Machine-learning estimates, not calculations

alpha-quartz silica [P3$_2$21, #154], complex of fluorine incorporated on the oxygen sublattice and sulfur incorporated on the oxygen sublattice (F$_\text{O}$–S$_\text{O}$)
functional: ML-HSE06 hybrid DFT
binding energy (positive if they attract) (between neutral defects): 0.53 eV

ZnO [P63mc], Co migration by the interstitial mechanism, wurtzite, charge +3
functional: ML-HSE06 hybrid DFT
migration barrier: 1.1 eV

aluminum arsenide, barium–vacancy pair moving on the aluminum sublattice, q = -4
functional: ML-HSE06 hybrid DFT
migration barrier: 2.36 eV

monoclinic hafnia, complex of cadmium incorporated on the hafnium sublattice and yttrium incorporated on the hafnium sublattice (Cd$_\text{Hf}$–Y$_\text{Hf}$)
functional: estimated HSE06 hybrid DFT
binding energy (positive if they attract) (Cd_Hf(0) + Y_Hf(0) → Cd_Hf–Y_Hf(0)): 0.84 eV

ordered Hf$_{0.5}$Zr$_{0.5}$O$_2$ [Pc, #7], complex of tungsten incorporated on the zirconium sublattice and a zirconium vacancy (W$_\text{Zr}$–V$_\text{Zr}$), alloy with ordered site occupancy
functional: ML-estimated HSE06 hybrid DFT
remark: shallow levels aren't counted
transition level above valence band (+2/+1): 1.04 eV

4H-silicon carbide, complex of nitrogen incorporated on the carbon sublattice and palladium incorporated on the silicon sublattice (N$_\text{C}$–Pd$_\text{Si}$)
functional: surrogate HSE06 hybrid DFT
binding energy (positive if they attract) (N_C(+1) + Pd_Si(-1) → N_C–Pd_Si(0)): 1.16 eV

bixbyite In2O3 [Ia-3], S on O's site next to a vacancy of O
functional: ML-predicted HSE06 hybrid DFT
remark: shallow levels aren't counted
transition level below conduction band (+4/+2): 1.65 eV

diamond cubic Si [Fd-3m], P on Si's site next to interstitial H
functional: estimated HSE06 hybrid DFT
binding energy (positive if they attract) (P_Si(+1) + H_i(-1) → P_Si–H_i(0)): 0.95 eV

ZrO2 [P42/nmc], Ge migration by the vacancy mechanism, tetragonal, on Zr's site, paired with a vacancy of Zr, charge -4
functional: ML-HSE06 hybrid DFT
migration barrier: 2.72 eV

IGZO [P2/m, #10], complex of arsenic incorporated on the gallium sublattice and a gallium antisite on the zinc site (As$_\text{Ga}$–Ga$_\text{Zn}$), alloy with ordered site occupancy
functional: surrogate HSE06 hybrid DFT
binding energy (positive if they attract) (As_Ga(0) + Ga_Zn(+1) → As_Ga–Ga_Zn(+1)): 0.13 eV

gallium nitride, complex of scandium incorporated on the gallium sublattice and a native nitrogen interstitial (Sc$_\text{Ga}$–N$_\text{i}$)
functional: ML-estimated HSE06 hybrid DFT
remark: shallow levels aren't counted
transition level above valence band (+1/0): 1.69 eV

sapphire (aluminum oxide), complex of silicon incorporated on the oxygen sublattice and zirconium incorporated on the aluminum sublattice (Si$_\text{O}$–Zr$_\text{Al}$)
functional: estimated HSE06 hybrid DFT
binding energy (positive if they attract) (Si_O(0) + Zr_Al(+1) → Si_O–Zr_Al(+1)): 0.74 eV

β-silicon nitride, complex of boron incorporated on the silicon sublattice and an iron interstitial (B$_\text{Si}$–Fe$_\text{i}$)
functional: ML-estimated HSE06 hybrid DFT
binding energy (positive if they attract) (B_Si(-1) + Fe_i(0) → B_Si–Fe_i(-1)): 0.48 eV

alpha-quartz germania [P3$_1$21, #152], complex of carbon incorporated on the oxygen sublattice and gallium incorporated on the germanium sublattice (C$_\text{O}$–Ga$_\text{Ge}$)
functional: ML-predicted HSE06 hybrid DFT
remark: shallow levels aren't counted
transition level above valence band (0/-1): 3.79 eV

c-boron nitride, complex of strontium incorporated on the boron sublattice and a nitrogen vacancy (Sr$_\text{B}$–V$_\text{N}$)
functional: surrogate HSE06 hybrid DFT
binding energy (positive if they attract) (Sr_B(0) + v_N(+1) → Sr_B–v_N(+1)): 4.41 eV

cubic diamond (carbon), complex of a palladium substitutional and a silicon substitutional (Pd$_\text{C}$–Si$_\text{C}$)
functional: estimated HSE06 hybrid DFT
binding energy (positive if they attract) (Pd_C(-2) + Si_C(0) → Pd_C–Si_C(-2)): -0.01 eV